A fitted model's guesses for real and hypothetical materials

- orthorhombic AlFe6Ni3Sn12 (C222_1, No. 20): ML-r2SCAN meta-GGA formation energy from the elements 0.04 eV/atom
- monoclinic ScTaO4 (scandium tantalate) (P2/c, No. 13), (010) facet, from the bulk band edges: ML-HSE06 hybrid DFT E_vac − E_VBM 8.13 eV
- SrCN2 (01-12)/InGaP2 (112) [zincblende (110)], lattice match 2: ML-r²SCAN+rVV10 (remark: this method failed a lab check) separation work 0.87 J/m^2
- Bi2TeS2 (R-3m), at 300 K: ML-r²SCAN+rVV10 isotope-pure lattice thermal conductivity (LTC) 1.84 W/m-K
- SnGeP2 (I-42d), Ge on P's site: ML-r²SCAN with HSE06 band edges (remark: further charges may be stable) (0/−) thermodynamic transition level above the valence band edge 0.06 eV
- TiPt3/O-terminated diamond (111) interface: ML-r²SCAN with HSE06 band edges (remark: this method failed a lab check) barrier height ΦBn 3.64 eV
- rhombohedral Mo3S4 (R-3, No. 148): ML-r2SCAN meta-GGA average linear thermal expansivity at T = 300 K 9.4 ×10⁻⁶ K⁻¹
- a-Se-Te-Ga (39 at.% Te and 9 at.% Ga, balance Se): ML-r²SCAN+D3 (remark: a learned potential made the glass) estimated electronic gap not counting tail states 1.04 eV